Estimated by a model fitted to DFT

{"formula": "body-centered cubic K(100)/body-centered cubic Ta(110) interface", "xc": "estimated r²SCAN+rVV10", "separation work [J m⁻²]": 0.91}
{"formula": "cubic Ca(110)/orthorhombic perovskite GdGaO3(100) interface", "xc": "estimated r²SCAN+rVV10", "remark": "this method failed a lab check: work of separation", "separation work [J m⁻²]": 1.56}
{"formula": "hexagonal Re(10-10)/hexagonal NbN(10-11) interface", "xc": "estimated r²SCAN+rVV10", "separation work [J m⁻²]": 4.62}
{"formula": "cubic Mo3Si(111)/tetragonal Sn(101) interface", "xc": "estimated r²SCAN+rVV10", "separation work [J m⁻²]": 3.12}
{"formula": "monoclinic Li3TaO4(001)/cubic VFeSb(100) interface", "xc": "estimated r²SCAN+rVV10", "separation work [J m⁻²]": 1.22}
{"formula": "TaN(10-11) [P-62m]/tetragonal AgAlSe2(110) interface", "xc": "estimated r²SCAN+rVV10", "remark": "this method failed a lab check: work of separation", "separation work [J m⁻²]": 1.65}
{"formula": "I4/mmm Pa(110) on I-42d CuInSe2(101)", "xc": "estimated r²SCAN+rVV10", "remark": "this method failed a lab check: work of separation", "separation work [J m⁻²]": 2.62}
{"formula": "WC-type ZrTe(10-11)/SiO2(001) [I-42d] interface", "xc": "estimated r²SCAN+rVV10", "remark": "this method failed a lab check: work of separation", "separation work [J m⁻²]": 2.45}
{"formula": "cubic SrF2(110)/half-Heusler ThNiSn(110) interface", "xc": "estimated r²SCAN+rVV10", "separation work [J m⁻²]": 0.79}
{"formula": "face-centered cubic Pb(100)/cubic Nb3Al2C(100) interface", "xc": "estimated r²SCAN+rVV10", "separation work [J m⁻²]": 2.06}
{"formula": "face-centered cubic Pt(100)/trigonal V6C5(0001) interface", "xc": "estimated r²SCAN+rVV10", "separation work [J m⁻²]": 5.19}
{"formula": "hexagonal Mg(10-10)/tetragonal AgGaSe2(103) interface", "xc": "estimated r²SCAN+rVV10", "remark": "this method failed a lab check: work of separation", "separation work [J m⁻²]": 1.22}
{"formula": "F-43m InAs(111)A on Pnma MgB4(100)", "xc": "estimated r²SCAN+rVV10", "separation work [J m⁻²]": 0.77}
{"formula": "cubic ScB12(100)/hexagonal Nb2GaC(0001) interface", "xc": "estimated r²SCAN+rVV10", "separation work [J m⁻²]": 4.83}
{"formula": "hexagonal close-packed Os(10-10)/rhombohedral RbSmO2(10-11) interface", "xc": "estimated r²SCAN+rVV10", "remark": "this method failed a lab check: work of separation", "separation work [J m⁻²]": 1.31}
{"formula": "monoclinic Nb6C5(021)/hexagonal Nb2AlC(0001) interface", "xc": "estimated r²SCAN+rVV10", "separation work [J m⁻²]": 3.79}
{"formula": "hexagonal MoP(0001)/orthorhombic LaBO3(011) interface", "xc": "estimated r²SCAN+rVV10", "remark": "this method failed a lab check: work of separation", "separation work [J m⁻²]": 1.49}
{"formula": "cubic BaZrO3(110)/t-ZrO2(001) interface", "xc": "estimated r²SCAN+rVV10", "separation work [J m⁻²]": 2.11}
{"formula": "trigonal Sm2O2Se(01-11)/tetragonal AgLaOS(001) interface", "xc": "estimated r²SCAN+rVV10", "separation work [J m⁻²]": 0.84}
{"formula": "I4/m Ba2CaWO6(110) on I-42d CdGeAs2(100)", "xc": "estimated r²SCAN+rVV10", "separation work [J m⁻²]": 1.32}
{"formula": "cubic HfPdSn(100)/hexagonal MoSe2(0001) interface", "xc": "estimated r²SCAN+rVV10", "separation work [J m⁻²]": 0.74}
{"formula": "film of Tl(0001) on NbO(110) (niobium monoxide type)", "xc": "estimated r²SCAN+rVV10", "remark": "this method has passed no lab check, and failed one on pairs that react", "ideal work of separation (W_sep) [J m⁻²]": 1.69}
{"formula": "face-centered cubic Al(111)/cubic BaMoO3(100) interface", "xc": "estimated r²SCAN+rVV10", "separation work [J m⁻²]": 1.85}
{"formula": "cubic CsBr(110)/chalcopyrite MgGeAs2(001) interface", "xc": "estimated r²SCAN+rVV10", "separation work [J m⁻²]": 0.31}